Estimated by a model fitted to DFT

With surrogate r2SCAN+rVV10, we obtain for the interface between Al₃Sc (111) and Ni₂B (101) (CuAl2 structure) (remark: this method has passed no lab check, and failed one on pairs that react) a work of separation of 3.8 J/m².

Calculations on tetragonal Ta₄N₅ (001)/cubic V₃Si (100) with surrogate r2SCAN+rVV10 yield a work of separation of 3.8 J/m².

Calculations on the interface between Ga (010) and ZrSiO₄ (101) (zircon structure) with surrogate r2SCAN+rVV10 (remark: this method failed a lab check: a work of adhesion's change between two substrates) yield a work of separation of 1.2 J/m².

Calculations on cubic CaS (100)/cubic PbSe (100) with surrogate r2SCAN+rVV10 yield a work of separation of 0.4 J/m².

Calculations on P-4m2 Si3Ge(112) [diamond structure (110)] on P-4m2 AlGaAs2(100) [zincblende (110)] with surrogate r2SCAN+rVV10 yield a work of separation of 2.4 J/m².

With surrogate r2SCAN+rVV10, we obtain for orthorhombic WP₂ (010)/tetragonal Mo₅Ge₃ (100) a work of separation of 2.2 J/m².

With surrogate r2SCAN+rVV10, we obtain for Fm-3m YP(100) on Cmc21 MoP2(010) a work of separation of 0.9 J/m².

Calculations on hexagonal Nd (0001)/body-centered cubic W (110) with surrogate r2SCAN+rVV10 yield a work of separation of 3.3 J/m².